{"compound": "Zr6FeAl2 on AlGaAs2(001)", "method": "ML-DFT (r2SCAN)", "specific interface energy γi [J/m²]": -0.2}
{"compound": "FeAs contact on O-terminated diamond(111)", "method": "ML-DFT (r2SCAN)", "specific interface energy γi [J/m²]": -2.7}
{"compound": "YTe contact on AlGaN₂(0001̄)", "method": "ML-DFT (r2SCAN)", "specific interface energy γi [J/m²]": 0.5}
{"compound": "TiAl2 on diamond(111)", "method": "ML-DFT (r2SCAN)", "specific interface energy γi [J/m²]": 2.9}